Calculated results with some random noise added

We ran approximate HSE06 on the H_i–Y_Hf center in polar orthorhombic hafnium dioxide (space group #29) and found that its (0/+1) thermodynamic transition level above the valence band edge is 0.58 eV.

When the Si_i–B_Si center in diamond cubic elemental silicon is calculated with approximate HSE06, the complex binding energy (B_Si (q = -1) + Si_i (q = +2) → (B_Si–Si_i) (q = +1), isolated defects minus complex) is 0.89 eV.

When Ag migration by the interstitial mechanism in AlN (space group P63mc) (wurtzite, charge +1) is calculated with approximate HSE06, the 2D migration barrier in the (0 0 1) plane is 0.48 eV.

When the C_Ga–C_Ga center in wurtzite gallium(III) nitride is calculated with approximate HSE06, the (+1/+2) thermodynamic transition level above the valence band edge is 2.58 eV.

We ran approximate HSE06 on the H_i–Si_Al center in α-aluminium oxide (space group #167) and found that its complex binding energy (Si_Al (q = +1) + H_i (q = -1) → (Si_Al–H_i) (q = 0), isolated defects minus complex) is 0.25 eV.

We ran approximate HSE06 on Zn vacancy in zinc-blende ZnSe (space group F-43m) and found that its (−2/−1) thermodynamic transition level above the valence band edge is 0.28 eV.

When F on O's site next to Sb on Sn's site in rutile SnO2 (space group P42/mnm) is calculated with approximate HSE06 (remark: at or just beyond a band edge in HSE06), the (0/+2) thermodynamic transition level below the conduction band edge is -0.26 eV.

We ran approximate HSE06 on the Si_B–B_N center in h-boron nitride and found that its complex binding energy (B_N (q = -1) + Si_B (q = 0) → (B_N–Si_B) (q = -1), isolated defects minus complex) is 2.19 eV.

We ran approximate HSE06 on the V_In–W_In center in indium gallium zinc oxide (space group #10) (alloy in an ordered configuration) and found that its (0/+1) thermodynamic transition level above the valence band edge is 0.75 eV.

When the F_i–N_O center in c-indium sesquioxide is calculated with approximate HSE06 (remark: N_O–F_i can rearrange into a lower defect; F_i can rearrange into a lower defect), the complex binding energy (N_O (q = 0) + F_i (q = -1) → (N_O–F_i) (q = -1), isolated defects minus complex) is -0.32 eV.

We ran approximate HSE06 on the V_Si–Al_Si center in 4H-carborundum (remark: Al_Si–v_Si(0) can rearrange into a lower defect; Al_Si–v_Si can rearrange into a lower defect; v_Si can rearrange into a lower defect) and found that its complex binding energy (neutral pair from neutral constituents, isolated defects minus complex) is 0.27 eV.

We ran approximate HSE06 on the H_i–V_Hf center in zircon-type hafnium orthosilicate and found that its complex binding energy (V_Hf (q = -2) + H_i (q = +1) → (V_Hf–H_i) (q = -1), isolated defects minus complex) is 2.74 eV.

When the Ti_Hf–Ga_Hf center in ordered Hf0.5Zr0.5O2 (space group #7) (alloy in an ordered configuration) is calculated with approximate HSE06, the (−1/0) thermodynamic transition level above the valence band edge is 0.97 eV.

When the V_Cd–Ag_Cd center in zinc-blende cadmium(II) telluride is calculated with approximate HSE06 (remark: Ag_Cd–v_Cd can rearrange into a lower defect), the complex binding energy (p-type limit, EF = Ev, isolated defects minus complex) is 0.23 eV.

When the Se_P–P_In center in zinc-blende indium(III) phosphide (space group #216) is calculated with approximate HSE06, the (+1/+2) thermodynamic transition level above the valence band edge is -0.01 eV.

We ran approximate HSE06 on the Ti_Si–Al_Si center in beta-trisilicon tetranitride (space group #176) and found that its (−2/−1) thermodynamic transition level below the conduction band edge is 1.45 eV.

We ran approximate HSE06 on the Ti_Zr–La_Zr center in monoclinic zirconium oxide and found that its complex binding energy (La_Zr (q = -1) + Ti_Zr (q = -1) → (La_Zr–Ti_Zr) (q = -2), isolated defects minus complex) is 0.01 eV.

We ran approximate HSE06 on the Mg_Ga–Cu_Ga center in zinc-blende gallium(III) arsenide and found that its (−2/−1) thermodynamic transition level above the valence band edge is 0.8 eV.

We ran approximate HSE06 on Fe migration by the interstitial mechanism in AlAs (space group F-43m) (zinc-blende, charge 0, unpaired electrons: 2) and found that its 3D migration barrier is 1.25 eV.